Neither calculated nor measured, every value below is a machine-learned model's estimate of what the named method would find. Some random noise has been added.

The ML-r2SCAN data give the segregation energy (negative when the best interface site is more stable than a site inside the semiconductor) for the Mg-on-Si substitution placed at the Ru-on-Si(110) interface (remark: an idealized interface) as about -3.72 eV.
Result for Mg on a host lattice site sitting between the Ti3Pd5 film and the Si(110) surface (remark: an idealized interface), ML-r2SCAN level, bulk-to-interface segregation energy: about -2.64 eV.
In ML-HSE06, the total association energy (energy released when the vacancy and all dopants come together, all species neutral) associated with a vacant site bordered by two S and one N in substitutional positions in silicon is about 7.6 eV.
This section concerns SiGe, ordered as zinc blende (the real alloy is random) with one Ta atom in place of a host Ge atom sitting right next to a single Si vacancy, whose defect binding energy (pair and separate parts all uncharged, positive means bound) in ML-HSE06 is 2.5 eV.
If ML-HSE06 is used for the C adatom immediately neighbouring a single P atom replacing Mo in monolayer MoTe2, the resulting defect binding energy (pair and separate parts all uncharged, positive means bound) is 2.1 eV.
With ML-r2SCAN+rVV10, the work of separation (relaxed, with the impurity staying on whichever surface gives the lower energy) for Au(111) on RhSi(001) (FeSi structure) with 11.9 atoms/nm² of C between them (remark: this method has passed no lab check, and failed one on pairs that react) is 0.6 J/m².
For Pt(001) on delafossite-type PtCoO2(01-12) with 11.6 N atoms per square nanometre where the two meet (remark: not checked against measurements), the ML-r2SCAN interfacial work of separation is 0.2 J/m2.
The short answer is that the ML-HSE06 binding energy (neutral pair relative to its separate neutral parts, positive if bound) for substitutional Si and the Cl interstitial in adjacent positions in the Ge lattice is 0.7 eV.
What does ML-HSE06 give for the defect binding energy (pair and separate parts all uncharged, positive means bound) of interstitial vanadium with the Si_O substitutional defect as its nearest neighbour in β-Ga2O3? 1.7 eV.
For the pair binding strength (energy by which the neutral pair lies below its separate neutral constituents) for the 1NN complex of one Hf atom in place of a host B atom with the B interstitial in cubic BN, the ML-HSE06 value is 0.3 eV.
This section concerns the first-neighbour pair formed by Sb substituting for As and Be on the Al sublattice in zinc-blende AlAs, whose binding energy (cost of moving the two defects far apart, all species neutral) in ML-HSE06 is 0.3 eV.
The interfacial segregation energy (energy at the preferred interface site, taking the semiconductor interior as zero) that ML-r2SCAN assigns to an interface between ScP (relaxed from COD 2310238) and Si(001) containing the Co interstitial (remark: an idealized interface) is about -2.3 eV.
As for the NiAl(110)/α-MoB-type MoB(110) interface with O at an areal density of 13.4 nm^-2 (remark: not checked against measurements), the work of separation (relaxed separated slabs minus the joined interface, per unit area, with the impurity on its preferred side) with ML-r2SCAN comes out at about 0.5 J/m2.
